Estimates from a network trained on simulations for known or invented materials (not calculations).

crystal  space group  theory  bandgap difference (lowest direct − fundamental, DD-r2SCANH) [eV]
Ga6GdO36Y17  Cm, #8  ML-DD-r2SCANH with spin-orbit coupling  0.027
B2Te4Zn  I-4, #82  ML-DD-r2SCANH with spin-orbit coupling  0.091
NaCuS  P4/nmm  ML-DD-r2SCANH with spin-orbit coupling  0.003
Al2As4S4SiTe  Pmmm, #47  ML-DD-r2SCANH with spin-orbit coupling  0.061